Surrogate-model predictions

Crystal & Method & Remark & Work of separation [J/m²] \\
\hline
CsCl-type HoHg (111)/tetragonal MoSi₂ (001) & estimated r²SCAN+rVV10 & - & 2.86 \\
Cmmm Ta5B6(010) on Ccce AuSn4(110) & estimated r²SCAN+rVV10 & - & 2.83 \\
tetragonal ZrH₂ (112)/cubic AuZn (100) & estimated r²SCAN+rVV10 & - & 2.21 \\
I41/amd Mo2N(001) on Pnnm CaCl2(010) & estimated r²SCAN+rVV10 & this method failed a lab check: work of separation & 0.63 \\
B1 NaI (110)/tetragonal Cu₂HgSiTe₄ (103) & estimated r²SCAN+rVV10 & - & 0.32 \\
cubic Rb₂TeCl₆ (100)/scheelite-type CaZnF₄ (001) & estimated r²SCAN+rVV10 & - & 0.26 \\
hexagonal TaS₂ (0001)/cubic SrO (100) & estimated r²SCAN+rVV10 & this method failed a lab check: work of separation & 0.66 \\
interface between RuAl (110) and orthorhombic perovskite-type NaTaO₃ (010) & estimated r²SCAN+rVV10 & this method failed a lab check: a work of adhesion's change between two substrates & 0.79 \\
cubic LuS (100)/cubic PbS (100) & estimated r²SCAN+rVV10 & this method failed a lab check: work of separation & 1.09 \\
cubic Ar (100)/chalcopyrite AgInTe₂ (110) & estimated r²SCAN+rVV10 & - & 0.14 \\
interface between La (111) and MnP-type IrSi (011) & estimated r²SCAN+rVV10 & this method has passed no lab check, and failed one on pairs that react & 3.44 \\
P-6m2 TaN(10-11) on P6/mmm AlB2(10-11) & estimated r²SCAN+rVV10 & - & 3.43 \\
P-421m BaS3(001) on P21/m TiS3(001) & estimated r²SCAN+rVV10 & - & 0.2 \\
R-3m LiPb(10-11) on I-42d CaGeN2(001) & estimated r²SCAN+rVV10 & this method failed a lab check: work of separation & 1.47 \\
fluorite-type HgF₂ (110)/tetragonal TlAlF₄ (001) & estimated r²SCAN+rVV10 & - & 0.36 \\
orthorhombic PtSi (101)/rutile RuO₂ (110) & estimated r²SCAN+rVV10 & - & 2.18 \\